Estimates, from a fitted model

Each compound, then its ML-estimated electron affinity [electron-volts]
Ni1.06Si0.94N2 | 3.61